Crystal  Space group  Theory  Mean interband ε″ (800–2500 nm)
ScGa6Ni4Pd5Au2  Immm  ML-r²SCAN  41.6
Sc3Mg  P63/m  ML-r²SCAN  35.4
Ba2CaSc2SnPd4  P-4m2  ML-r²SCAN  29.5
TiRuO4  Cmmm  ML-r²SCAN  3.6
Y2Zn11Cu2Ag2Ir  R3  ML-r²SCAN  58.1
Sr2La3Al3Fe12Sn2  P-6m2  ML-r²SCAN  37.8
Sr3Ag9Ga2  Immm  ML-r²SCAN  45.8
Sr3LaAl8  P3m1  ML-r²SCAN  45.8
Y4CuMg3  Pnnm  ML-r²SCAN  28.3
Hf2TaSi  Cmcm  ML-r²SCAN  32.8
CaRu2Fe4  P4/m  ML-r²SCAN  39.8
Cu7Ag2Pd6Au  Imma  ML-r²SCAN  28.7